{"compound": "interface between Tl(0001) and CaO(001)", "method": "ML-r2SCAN+rVV10 with HSE06 band edges", "n-type barrier height [eV]": 2.7}
{"compound": "Sn(100) on GeO2(101) (rutile structure)", "method": "ML-r2SCAN+rVV10 with HSE06 band edges", "n-type barrier height [eV]": 0.6}
{"compound": "interface between Co(0001) and Y2SiO5(−111)", "method": "ML-r2SCAN+rVV10 with HSE06 band edges", "n-type barrier height [eV]": 2.9}
{"compound": "Na(110) on MgGa2O4(001) (spinel structure)", "method": "ML-r2SCAN+rVV10 with HSE06 band edges", "n-type barrier height [eV]": 0.4}
{"compound": "interface between Zn(0001) and zinc blende-type SiC(110)", "method": "ML-r2SCAN+rVV10 with HSE06 band edges", "n-type barrier height [eV]": 0.6}
{"compound": "Re(0001) on ZnF2(110) (rutile structure)", "method": "ML-r2SCAN+rVV10 with HSE06 band edges", "n-type barrier height [eV]": 1.8}
{"compound": "interface between Re(0001) and baddeleyite-type HfO2(001)", "method": "ML-r2SCAN+rVV10 with HSE06 band edges", "n-type barrier height [eV]": 1.8}
{"compound": "interface between Au(111) and SrHfO3(001)", "method": "ML-r2SCAN+rVV10 with HSE06 band edges", "n-type barrier height [eV]": 2.9}
{"compound": "interface between NiAl(110) and CaWO4(112)", "method": "ML-r2SCAN+rVV10 with HSE06 band edges", "n-type barrier height [eV]": 1.2}
{"compound": "interface between CuAu(101) and Sr-ended SrHfO3(010)", "method": "ML-r2SCAN+rVV10 with HSE06 band edges", "n-type barrier height [eV]": 3.0}
{"compound": "Mo(110) on NaTaO3(120) (orthorhombic perovskite structure)", "method": "ML-r2SCAN+rVV10 with HSE06 band edges", "n-type barrier height [eV]": 0.1}
{"compound": "interface between Tl(0001) and BaO-ended BaTiO3(001)", "method": "ML-r2SCAN+rVV10 with HSE06 band edges", "n-type barrier height [eV]": 1.5}
{"compound": "interface between Ta(110) and corundum-type Ga2O3(11−20)", "method": "ML-r2SCAN+rVV10 with HSE06 band edges", "n-type barrier height [eV]": 0.3}
{"compound": "interface between Ir(111) and MgWO4(010)", "method": "ML-r2SCAN+rVV10 with HSE06 band edges", "n-type barrier height [eV]": 1.1}
{"compound": "interface between NiAl(110) and AlN(11−20)", "method": "ML-r2SCAN+rVV10 with HSE06 band edges", "n-type barrier height [eV]": 3.0}
{"compound": "interface between CuZn(110) and NaTaO3(120)", "method": "ML-r2SCAN+rVV10 with HSE06 band edges", "n-type barrier height [eV]": 0.1}
{"compound": "interface between RuAl(110) and 4H-type SiC(10−10)", "method": "ML-r2SCAN+rVV10 with HSE06 band edges", "n-type barrier height [eV]": 1.7}
{"compound": "interface between Co(0001) and LaScO3(100)", "method": "ML-r2SCAN+rVV10 with HSE06 band edges", "n-type barrier height [eV]": 2.2}
{"compound": "interface between Nb(110) and HfGeO4(001)", "method": "ML-r2SCAN+rVV10 with HSE06 band edges", "n-type barrier height [eV]": 1.8}
{"compound": "interface between Ni(001) and La2SiO5(−101)", "method": "ML-r2SCAN+rVV10 with HSE06 band edges", "n-type barrier height [eV]": 2.7}
{"compound": "interface between Co(0001) and TeO2(100)", "method": "ML-r2SCAN+rVV10 with HSE06 band edges", "n-type barrier height [eV]": 2.0}
{"compound": "Sr(111) on BeO(10−10) (wurtzite structure)", "method": "ML-r2SCAN+rVV10 with HSE06 band edges", "n-type barrier height [eV]": 3.7}
{"compound": "interface between W(110) and BaF2(110)", "method": "ML-r2SCAN+rVV10 with HSE06 band edges", "n-type barrier height [eV]": 2.9}
{"compound": "interface between V(110) and CaZrO3(001)", "method": "ML-r2SCAN+rVV10 with HSE06 band edges", "n-type barrier height [eV]": 0.9}